* Cs2Li5Bi2 (P-3m1): ML-r2SCAN+rVV10 formation energy -0.5 eV per atom
* Ba2TaAtO6 (Fm-3m): ML-DFT (r2SCAN) formation energy -2.5 eV per atom
* Y10Al4Ge11 (C2/m): ML-DFT (r2SCAN) formation energy -0.8 eV per atom
* tetragonal MnRu$_{2}$Pt$_{2}$Ge (P4mm, no. 99): ML-DFT (r2SCAN) formation energy -0.3 eV per atom